| Formula | Theory | Remark | Result |
|---|---|---|---|
| amorphous Si$_{0.9}$Sr$_{0.1}$O$_{1.63}$N$_{0.18}$/4H-SiC | ML-r2SCAN with hybrid band edges | a learned potential made the glass; this method failed a lab check | CBO (Si$_{0.9}$Sr$_{0.1}$O$_{1.63}$N$_{0.18}$ relative to 4H-SiC) 2.6 eV |
| amorphous Sn$_x$Zr$_{1-x}$O$_2$ (x = 0.6)/4H-SiC | ML-r2SCAN with hybrid band edges | a learned potential made the glass; this method failed a lab check | CBO (Sn$_{0.6}$Zr$_{0.4}$O$_2$ relative to 4H-SiC) -1.1 eV |
| amorphous B$_{0.7}$La$_{0.3}$O$_{1.5}$/single-layer MoS$_2$ | ML-r2SCAN with hybrid band edges | a learned potential made the glass; this method failed a lab check | CBO (B$_{0.7}$La$_{0.3}$O$_{1.5}$ relative to MoS$_2$) 3.5 eV |
| amorphous Nb$_{0.6}$Si$_{0.4}$O$_{1.4}$N$_{0.6}$/4H-SiC | ML-r2SCAN with hybrid band edges | a learned potential made the glass; this method failed a lab check | CBO (Nb$_{0.6}$Si$_{0.4}$O$_{1.4}$N$_{0.6}$ relative to 4H-SiC) -0.1 eV |
| amorphous Al$_{0.6}$Ge$_{0.4}$O$_{1.7}$/single-layer WSe$_2$ | ML-r2SCAN with hybrid band edges | a learned potential made the glass; this method failed a lab check | CBO (Al$_{0.6}$Ge$_{0.4}$O$_{1.7}$ relative to WSe$_2$) 0.4 eV |
| amorphous Hf0.6Sc0.4O1.8 on GaN | ML-r2SCAN with hybrid band edges | a learned potential made the glass; this method failed a lab check | CBO (Hf$_{0.6}$Sc$_{0.4}$O$_{1.8}$ relative to GaN) 1.8 eV |
| amorphous Hf$_{0.6}$Al$_{0.4}$O$_{1.8}$/GaSb | ML-r2SCAN with hybrid band edges | a learned potential made the glass; this method failed a lab check | CBO (Hf$_{0.6}$Al$_{0.4}$O$_{1.8}$ relative to GaSb) 2.5 eV |
| amorphous Al$_{0.7}$P$_{0.3}$O$_{1.8}$/SiGe | ML-r2SCAN with hybrid band edges | a learned potential made the glass; this method failed a lab check | CBO (Al$_{0.7}$P$_{0.3}$O$_{1.8}$ relative to SiGe) 3.0 eV |
| amorphous B$_{0.6}$Mg$_{0.4}$O$_{1.3}$/single-layer WSe$_2$ | ML-r2SCAN with hybrid band edges | a learned potential made the glass; this method failed a lab check | CBO (B$_{0.6}$Mg$_{0.4}$O$_{1.3}$ relative to WSe$_2$) 2.5 eV |
| amorphous Sm0.5Zr0.5O1.27N0.32 on monolayer MoSe2 | ML-r2SCAN with hybrid band edges | a learned potential made the glass; this method failed a lab check; 4f levels left out | CBO (Sm$_{0.5}$Zr$_{0.5}$O$_{1.27}$N$_{0.32}$ relative to MoSe$_2$) 2.4 eV |
| amorphous Hf$_{0.7}$Ta$_{0.3}$O$_{1.31}$N$_{0.56}$/GaN | ML-r2SCAN with hybrid band edges | a learned potential made the glass; this method failed a lab check | CBO (Hf$_{0.7}$Ta$_{0.3}$O$_{1.31}$N$_{0.56}$ relative to GaN) 0.8 eV |
| amorphous Mg$_{0.6}$Hf$_{0.4}$O$_{1.4}$/GaN | ML-r2SCAN with hybrid band edges | a learned potential made the glass; this method failed a lab check | CBO (Mg$_{0.6}$Hf$_{0.4}$O$_{1.4}$ relative to GaN) 1.6 eV |
| amorphous AlO$_{0.33}$N$_{0.78}$/InAs | ML-r2SCAN with hybrid band edges | a learned potential made the glass; this method failed a lab check | CBO (Al$_1$O$_{0.33}$N$_{0.78}$ relative to InAs) 2.6 eV |
| amorphous B$_{0.6}$Si$_{0.4}$O$_{1.03}$N$_{0.44}$/AlGaAs$_2$ | ML-r2SCAN with hybrid band edges | a learned potential made the glass; this method failed a lab check | CBO (B$_{0.6}$Si$_{0.4}$O$_{1.03}$N$_{0.44}$ relative to AlGaAs$_2$) 3.0 eV |
| amorphous B0.8Sr0.2O1.4 on 4H-SiC | ML-r2SCAN with hybrid band edges | a learned potential made the glass; this method failed a lab check | CBO (B$_{0.8}$Sr$_{0.2}$O$_{1.4}$ relative to 4H-SiC) 2.2 eV |
| amorphous Tm0.8Ta0.2O1.7 on GaAs | ML-r2SCAN with hybrid band edges | a learned potential made the glass; this method failed a lab check; 4f levels left out | CBO (Tm$_{0.8}$Ta$_{0.2}$O$_{1.7}$ relative to GaAs) 2.0 eV |